1. Sc$_5$GaGe$_4$Ir$_9$Pt in Immm: ML-r2SCAN formation energy -0.87 eV per atom
2. Ag$_2$SbTe$_2$Se in Cmc2$_1$, neutral Te vacancy, Te-rich: ML-r2SCAN+rVV10 formation energy 0.60 eV
3. amorphous Ga51Al30Ti19 oxide: ML-r2SCAN+rVV10 (remark: a learned potential made the glass) formation energy -2.63 eV/atom
4. non-crystalline Si–Al–O–N (32.4 at.% Si, 5.7 at.% Al, 39 at.% O and 22.9 at.% N): an ML model of a learned potential density 2.65 g/cm³
5. a-FeTiHf (atomic ratio Fe:Ti:Hf = 47:34:19): ML-r2SCAN (remark: a learned potential made the glass) density 8.30 g/cm³
6. P4/mmm MnGa(001) on R-3m GeSb2Te4(0001): ML-r2SCAN+rVV10 with HSE06 band edges (remark: this method failed a lab check) electron barrier -0.13 eV
7. Ba$_3$SiSe$_5$ in I4/mcm: ML-r2SCAN (remark: without LO-TO splitting) highest zone-center phonon frequency 455 cm⁻¹
8. (100) Sc$_3$GaSb surface in Imma: ML-r2SCAN work function 3.48 eV